Compound	Symmetry	Functional	n_max − n_min
Sr2YTaO6	Fm-3m	ML-PBE0, of the electrons alone, at long wavelengths	0.003
Ca1 Mo2 N6 Sr2	I4/mmm, #139	ML-r2SCAN	0.614
Mn6Pt4C5O20	Pnma	ML-r2SCAN+U and HSE06	0.113
Fe1 O5 Si1 V1	P4122, #91	ML-HSE06	0.047
Ni(NH3)2C2O4	C2/m, #12	ML-r2SCAN	0.173
Al2 N3 Si1	Pmn21, #31	ML-HSE06	0.052
F4 Na1 Tl1	I4/mcm, #140	ML-HSE06	0.025
Ba3HoRu2O9	P63/mmc	ML-HSE06	0.539
MgNi(CO)4	P42/mcm	ML-r2SCAN	0.236
Ge1 Rb4 Si5 Sn1 Sr6	C2/c, #15	ML-r2SCAN	0.163
GaSeS5	P1	ML-r2SCAN and r2SCAN+rVV10	0.590
Li6TeO6	R-3	ML-r2SCAN	0.021